| Compound | Symmetry | Method | Lowest plasma frequency [eV] |
|---|---|---|---|
| Cu2Ir | R-3m | ML-DFT (r2SCAN) | 4.82 |
| Mn8Co8PdPt7Au8 | Pm | ML-DFT (r2SCAN) | 3.81 |
| Fe5GePd4 | P-1 | ML-DFT (r2SCAN) | 4.23 |
| LaMg2Pt4Sb4 | I-42m | ML-DFT (r2SCAN) | 2.25 |
| Al4La2Mg3 | Cmce | ML-DFT (r2SCAN) | 2.34 |
| Sc2Ni6Si | P-3m1 | ML-DFT (r2SCAN) | 3.12 |
| Cr3FeHf2 | C2/m | ML-DFT (r2SCAN) | 2.50 |
| ordered Ba0.75Ca0.25Al2 | R3m | ML-DFT (r2SCAN) | 4.34 |
| Bi4Cu4HfRh2 | Pm | ML-DFT (r2SCAN) | 2.68 |
| Fe2Li | Fmmm | ML-DFT (r2SCAN) | 4.81 |
| As4Ba3Pd4 | C2/m | ML-r²SCAN+rVV10 | 2.19 |
| NbO3P2 | C2/m | ML-DFT (r2SCAN) | 0.32 |